A fitted model's guesses for known or invented materials (not simulated directly).

Pb3CrHf2F9 in #12
functional: ML-HSE
estimated band gap Eg: 0.93 eV

FrLaMo2O8 in P-3m1
functional: ML-HSE
estimated band gap Eg: 5.72 eV

K2PdOS in #44
functional: ML-HSE
estimated band gap Eg: 2.57 eV

CdZn2Si3As6 in I-42d
functional: ML-DD-RSH-CAM with spin-orbit coupling
estimated band gap Eg: 1.67 eV

PdRhGeO6 in #102
functional: ML-HSE
estimated band gap Eg: 1.22 eV

CuGa2RhS5 in #11
functional: ML-HSE
estimated band gap Eg: 1.74 eV

C4H12F10N2Hf2 in P21/c
functional: ML-HSE
estimated band gap Eg: 8.53 eV

Mg14NiCrO16 in #166
functional: ML-HSE
estimated band gap Eg: 2.00 eV

NaCuNb2Te4 in #12
functional: ML-HSE
estimated band gap Eg: 0.00 eV

Na5SnAs3 in P21/c
functional: ML-HSE
estimated band gap Eg: 1.20 eV

C10H10AuN2O2S8 in P21/c
functional: ML-HSE
estimated band gap Eg: 0.71 eV

Cs3YSe3 in #25
functional: ML-HSE
estimated band gap Eg: 3.01 eV